Calculated results with some random noise added

approximate HSE06 predicts that the C_N-Y_Al complex in wurtzite AlN [P63mc] has an energy gain upon C_N(0) + Y_Al(0) → C_N–Y_Al(0) of 0.46 eV.
approximate HSE06 gives the F_O-Sc_Hf complex in baddeleyite-type HfO2 a binding energy in the neutral charge state of 5.13 eV.
approximate HSE06 predicts that the Al_Si-Si_C pair in 4H-SiC (remark: Al_Si–Si_C(+5) may not be converged) has a binding energy (attraction positive) for Al_Si(0) + Si_C(+1) + 4 h⁺ → Al_Si–Si_C(+5) of 1.64 eV.
approximate r2SCAN predicts that N(i) [+1] in SnO2 (rutile, unpaired electrons: 2) (remark: If the spin changes on the way, to 0 unpaired electrons, the barrier in r2SCAN could be as low as 1.06 eV; If the spin changes on the way, to 0 unpaired electrons, the barrier in HSE06 could be as low as 1.03 eV) has a migration barrier (along [1 -1 0]) of 0.83 eV.
approximate HSE06 predicts that the Ga_Al substitutional defect in the first coordination shell of the V_Al defect in theta-Al2O3 [C2/m] has a binding energy, neutral complex from neutral partners of 0.54 eV.
approximate HSE06 predicts that the nearest-neighbour pair of one Mn atom in place of a host Ga atom and an extra F atom between lattice sites in wurtzite GaN (remark: Mn_Ga–F_i can rearrange into a lower defect; F_i can rearrange into a lower defect) has an energy gain upon Mn_Ga(+1) + F_i(+1) → Mn_Ga–F_i(+2) of 0.71 eV.
approximate HSE06 gives a B_C substitution next to Ge substituting for C in diamond (C) a fixed-charge binding energy for B_C(-1) + Ge_C(0) + h⁺ → B_C–Ge_C(0) of 0.54 eV.
approximate HSE06 predicts that the first-neighbour pair formed by the C_O substitutional defect and Hf on the Ga sublattice in β-Ga2O3 has a binding energy (positive if they attract) (C_O(-2) + Hf_Ga(+1) → C_O–Hf_Ga(-1)) of 0.73 eV.
approximate r2SCAN gives interstitial Si diffusion in BN [P63/mmc] (hexagonal, charge +2) a rate-limiting migration barrier (within the (0 0 1) plane) of 0.69 eV.
approximate HSE06 predicts that an interstitial O atom directly beside a single O interstitial in α-quartz SiO2 (remark: O_i–O_i(-3) is lower with its parts further apart; O_i–O_i(-3) may not be converged) has a position of the -2/-3 level above the VBM of 7.82 eV.
approximate HSE06 gives germanium substituting for zirconium paired with silicon on the zirconium site in monoclinic ZrO2 [P21/c] a stabilization energy of the pair in Ge_Zr(0) + Si_Zr(+1) → Ge_Zr–Si_Zr(+1) of 0.46 eV.
approximate HSE06 gives selenium at a silicon site next to zinc at a silicon site in silicon a complex binding energy for total charge 0 of 2.39 eV.